Estimated by a model fitted to DFT

Formula & Space group & Case & Method & Result \\
\hline
aluminum nitride & - & Be interstitial neighboring the Al self-interstitial & surrogate DFT-HSE06 & pair binding energy (isolated defects minus complex) for (Al$_\text{i}$–Be$_\text{i}$)$^{••}$ formed from Al$_\text{i}^{••}$ + Be$_\text{i}^{×}$ 1.22 eV \\
HZO & Pc, #7 & vacancy on the O sublattice neighboring B replacing Zr, an ordered alloy & surrogate DFT-HSE06 & pair binding energy (isolated defects minus complex) for (B$_\text{Zr}$–V$_\text{O}$)′′′′′ formed from B$_\text{Zr}$′′′ + V$_\text{O}$′′ 0.47 eV \\
theta-aluminum oxide & - & Hf replacing Al neighboring C replacing O & surrogate DFT-HSE06 & pair binding energy (isolated defects minus complex) for neutral defects 2.91 eV \\
zincblende zinc sulphide & F$\bar{4}$3m, #216 & Li interstitial neighboring Fe replacing Zn & surrogate DFT-HSE06 & pair binding energy (isolated defects minus complex) for neutral defects 0.84 eV \\